Machine-learning estimates, not calculations

Formula  Method  Remark  Ideal work of separation [J/m²]
Ce(111)/V$_2$C(110) stack  ML-predicted r2SCAN+rVV10  this method has passed no lab check, and failed one on pairs that react  3.3
face-centered cubic Pb(111)/tetragonal MoSi$_2$(110) interface  ML-predicted r2SCAN+rVV10  -  1.6
orthorhombic FeP$_2$(010)/pyroxene-type BiGaO$_3$(001) interface  ML-predicted r2SCAN+rVV10  -  1.5
hexagonal LaGa$_2$(10-11)/rhombohedral PdCoO$_2$(01-12) interface  ML-predicted r2SCAN+rVV10  -  2.1
face-centered cubic Ac(111)/hexagonal CdS(10-10) interface  ML-predicted r2SCAN+rVV10  this method failed a lab check: work of separation  1.6
F-43m NiMnSb(111) on P63/mmc Ru(0001)  ML-predicted r2SCAN+rVV10  -  4
Re(0001)/LaOBr(001) stack  ML-predicted r2SCAN+rVV10  this method failed a lab check: a work of adhesion's change between two substrates  0.5
β-Ta$_2$N(11-2-1)/face-centered cubic Th(100) interface  ML-predicted r2SCAN+rVV10  -  3